* crystalline Hf₃WN₄–amorphous Al₂O₃ interface: ML-DFT-r2SCAN (remark: a learned potential made the glass; this method failed a lab check) eWF 4.87 eV
* Mo₃Be–amorphous ZrO₂ interface, with 2 O/nm² at the interface: ML-DFT-r2SCAN (remark: a learned potential made the glass; this method failed a lab check) eWF 4.08 eV
* crystalline W₃Al–amorphous Al₂O₃ interface: ML-DFT-r2SCAN (remark: a learned potential made the glass; this method failed a lab check) eWF 4.21 eV
* BiTl–amorphous ZrO₂ interface, with 2 O/nm² at the interface: ML-DFT-r2SCAN (remark: a learned potential made the glass; this method failed a lab check) eWF 4.53 eV
* crystalline W₃Zr–amorphous SiO₂ interface: ML-DFT-r2SCAN (remark: a learned potential made the glass; this method failed a lab check) eWF 3.95 eV
* crystalline VC–amorphous ZrO₂ interface, with 4.5 O/nm² at the interface: ML-DFT-r2SCAN (remark: a learned potential made the glass; this method failed a lab check) eWF 3.86 eV
* crystalline Ag₃Ni–amorphous ZrO₂ interface, with 7 O/nm² at the interface: ML-DFT-r2SCAN (remark: a learned potential made the glass; this method failed a lab check) eWF 5.79 eV
* largely disordered Ta₃Co–amorphous HfO₂ interface, with 2 O/nm² at the interface: ML-DFT-r2SCAN (remark: a learned potential made the glass; this method failed a lab check) eWF 3.88 eV
* Ni3Au on amorphous HfO2: ML-DFT-r2SCAN (remark: a learned potential made the glass; this method failed a lab check) eWF 4.43 eV
* Sc–amorphous Al₂O₃ interface: ML-DFT-r2SCAN (remark: a learned potential made the glass; this method failed a lab check) eWF 3.44 eV
* Mo₃Ca–amorphous Al₂O₃ interface, with 7 O/nm² at the interface: ML-DFT-r2SCAN (remark: a learned potential made the glass; this method failed a lab check) eWF 3.35 eV
* Tc₃Ru–amorphous HfO₂ interface: ML-DFT-r2SCAN (remark: a learned potential made the glass; this method failed a lab check) eWF 4.14 eV
* Tl₃In–amorphous Al₂O₃ interface: ML-DFT-r2SCAN (remark: a learned potential made the glass; this method failed a lab check) eWF 3.78 eV
* largely disordered LuW on amorphous HfO2 with 4.5 O/nm² between them: ML-DFT-r2SCAN (remark: a learned potential made the glass; this method failed a lab check) eWF 3.47 eV
* crystalline Ta₃Y–amorphous HfO₂ interface, with 4.5 O/nm² at the interface: ML-DFT-r2SCAN (remark: a learned potential made the glass; this method failed a lab check) eWF 3.54 eV
* SbTa–amorphous ZrO₂ interface: ML-DFT-r2SCAN (remark: a learned potential made the glass; this method failed a lab check) eWF 4.52 eV
* crystalline GaWN2 on amorphous HfO2: ML-DFT-r2SCAN (remark: a learned potential made the glass; this method failed a lab check) eWF 4.23 eV
* largely disordered Sc₃V–amorphous ZrO₂ interface, with 2 O/nm² at the interface: ML-DFT-r2SCAN (remark: a learned potential made the glass; this method failed a lab check) eWF 3.46 eV
* CoV–amorphous HfO₂ interface, with 4.5 O/nm² at the interface: ML-DFT-r2SCAN (remark: a learned potential made the glass; this method failed a lab check) eWF 4.33 eV
* largely disordered Ba3Ni on amorphous ZrO2 with 2 O/nm² between them: ML-DFT-r2SCAN (remark: a learned potential made the glass; this method failed a lab check) eWF 3.40 eV
* crystalline AgPt–amorphous HfO₂ interface: ML-DFT-r2SCAN (remark: a learned potential made the glass; this method failed a lab check) eWF 4.90 eV
* BiPb–amorphous Al₂O₃ interface, with 4.5 O/nm² at the interface: ML-DFT-r2SCAN (remark: a learned potential made the glass; this method failed a lab check) eWF 4.86 eV
* CrTl–amorphous HfO₂ interface: ML-DFT-r2SCAN (remark: a learned potential made the glass; this method failed a lab check) eWF 3.92 eV
* Mn₃Rh–amorphous Al₂O₃ interface, with 2 O/nm² at the interface: ML-DFT-r2SCAN (remark: a learned potential made the glass; this method failed a lab check) eWF 4.65 eV
* Ca₃Ag–amorphous ZrO₂ interface: ML-DFT-r2SCAN (remark: a learned potential made the glass; this method failed a lab check) eWF 3.54 eV
* Hf₃Tl–amorphous HfO₂ interface: ML-DFT-r2SCAN (remark: a learned potential made the glass; this method failed a lab check) eWF 3.51 eV
* crystalline HfWC₂–amorphous ZrO₂ interface: ML-DFT-r2SCAN (remark: a learned potential made the glass; this method failed a lab check) eWF 3.90 eV
* crystalline MoZr on amorphous HfO2: ML-DFT-r2SCAN (remark: a learned potential made the glass; this method failed a lab check) eWF 3.64 eV
* largely disordered Nb₃Sb–amorphous Al₂O₃ interface, with 2 O/nm² at the interface: ML-DFT-r2SCAN (remark: a learned potential made the glass; this method failed a lab check) eWF 4.05 eV
* NiW–amorphous ZrO₂ interface: ML-DFT-r2SCAN (remark: a learned potential made the glass; this method failed a lab check) eWF 4.20 eV
* crystalline NiW on amorphous ZrO2: ML-DFT-r2SCAN (remark: a learned potential made the glass; this method failed a lab check) eWF 4.06 eV
* crystalline HfAg–amorphous HfO₂ interface, with 2 O/nm² at the interface: ML-DFT-r2SCAN (remark: a learned potential made the glass; this method failed a lab check) eWF 3.59 eV